# Machine-learning estimates for possibly hypothetical materials

GeO4Ti (Cmcm), neutral vacant O site (Va_O), O-rich | ML-HSE06 | defect formation enthalpy ΔH_f 3.55 eV
ordered Sr0.6Ca0.4Zn2As2 (R-3m), As_Zn + Zn_As antisite pair, charge: 0 | ML-r2SCAN | energy required to interchange two atoms on nearby lattice sites 3.01 eV
non-crystalline GeSbSe (atomic ratio Ge:Sb:Se = 15:45:40) | ML-r²SCAN+rVV10 (remark: a learned potential made the glass) | Young's modulus E 25.7 GPa
Cr2AlO (P63/mmc), (10-10) surface | an ML model of the study of adsorption in HSE06 (starting from r²SCAN's structures) | energy of adsorption of CO from the Heyd–Scuseria–Ernzerhof (HSE06) functional -1.40 eV
ordered ZnGeSb0.5As1.5 (C2), (001) surface, from the bulk band edges | ML-r2SCAN | ionisation energy 4.45 eV
Ba3CaO6Pt (R-3c), 300 K | ML-r2SCAN | monoisotopic lattice thermal conductivity 5.3 W/(m·K)
Ga2NbO2S (Ama2) | ML-r²SCAN+rVV10 | direction-averaged coefficient of linear thermal expansion (CLTE) at 300 K 10.3 ppm/°C
non-crystalline Hf23.5W7.4O69.1 | ML-r²SCAN+rVV10 (remark: a learned potential made the glass) | formation energy -3.26 eV atom⁻¹